ML estimates for materials that may not exist

AlRhCu₂(010) slab (Pmmn, No. 59) | an ML model of the study of adsorption in HSE06 (starting from r2SCAN's structures) | HSE06-calculated hydrogen adsorption energy ΔE_H -0.46 eV
Cs₂Cd₂Te₂S (P4₁2₁2, No. 92) | ML-r2SCAN+rVV10 | mh 1.22 mₑ
3C-SiC (100)/TaB₂ interface | ML-r2SCAN with HSE06 band edges (remark: this method failed a lab check) | Ec − EF at the interface 0.51 eV
ZnₓCd₁₋ₓSe (x = 0.3125)/Cd₀.₃₁₂₅Mg₀.₆₈₇₅S₀.₁₂₅Te₀.₈₇₅ heterojunction on GaSb(001) | ML-HSE06 + SOC (remark: this method failed a lab check) | band offset VBM(Zn₀.₃₁₂₅Cd₀.₆₈₇₅Se) − VBM(Cd₀.₃₁₂₅Mg₀.₆₈₇₅S₀.₁₂₅Te₀.₈₇₅) -0.37 eV
ScMn2GaO5 (P63/mmc) | ML-r2SCAN+U+rVV10 | mh 3.7 mₑ
amorphous Ge18S56Se26 | ML-r2SCAN+D3 (remark: a learned potential made the glass) | formation energy E_f -0.09 eV/atom
Ba₂HgSe₃(001) slab (Pnma, No. 62) | ML-r2SCAN+rVV10 | surface energy per unit area 0.56 J/m^2
melilite-type Ba₂MgGe₂O₇, antimony dopant on a germanium site (Sb(Ge)) | ML-r2SCAN with HSE06 band edges (remark: further charges may be stable) | ε(+/0) − Ev 3.39 eV
InₓGa₁₋ₓAs (x = 0.0625)/AlₓGa₁₋ₓAs (x = 0.25) heterojunction on Ge(001) | ML-HSE06 + SOC (remark: this method failed a lab check) | band offset CBM(Al₀.₂₅Ga₀.₇₅As) − CBM(In₀.₀₆₂₅Ga₀.₉₃₇₅As) 0.26 eV
amorphous Ba44Si42Co14 oxide | ML-r2SCAN+rVV10 (remark: a learned potential made the glass) | ΔEf -3.04 eV/atom
α-Al (111) contact on rhombohedral RbPrSe₂ (0001) | ML-r2SCAN+rVV10 with HSE06 band edges (remark: this method failed a lab check; 4f levels left out) | Ec − EF at the interface 2.45 eV
Fm-3m ErSb(100) on R-3m RbYS2(0001) | ML-r2SCAN+rVV10 (remark: this method failed a lab check) | work of separation per unit area 0.22 J/m^2